Estimated by a model fitted to DFT

According to ML-estimated HSE06 hybrid DFT, the F(O)-Cu(i) complex in α-aluminum oxide in R-3c, rhombohedral has a complex binding energy (> 0 is attractive) for neutral defects of 3.06 eV.
At the ML-HSE06 hybrid DFT level, the C(Ga)-Ca(Ga) complex in gallium nitride shows a complex binding energy (> 0 is attractive) for neutral defects of 3.88 eV.
At the estimated HSE06 hybrid DFT level, As on C's site next to Si on C's site in 4H-SiC in P63mc shows a complex binding energy (> 0 is attractive) for As(C)⁺¹ + Si(C)⁰ → (As(C)–Si(C))⁺¹ of -0.07 eV.
According to ML-HSE06 hybrid DFT, hafnium-site lanthanum next to an interstitial vanadium atom in monoclinic hafnia in P2_1/c, monoclinic has a complex binding energy (> 0 is attractive) for EF at midgap of 0.77 eV.
At the surrogate HSE06 hybrid DFT level, the Pt(Si)-Ni(i) complex in silicon shows a complex binding energy (> 0 is attractive) for Pt(Si)⁺¹ + Ni(i)⁰ → (Pt(Si)–Ni(i))⁺¹ of 0.39 eV.